According to ML-r2SCAN+rVV10, NaLiCa2Sb2 in P4/nmm has a modulus of elasticity in shear of 26 GPa.
According to ML-r2SCAN, Zr3Al2SiN in Fd-3m has a modulus of elasticity in shear of 96 GPa.
At the ML-HSE06 level, Ge4SeS3 in Pm shows an estimated electronic band gap of 1.3 eV.
According to ML-r2SCAN, Pb2GaSbS5 in Cmc21 has a bulk elastic modulus of 29 GPa.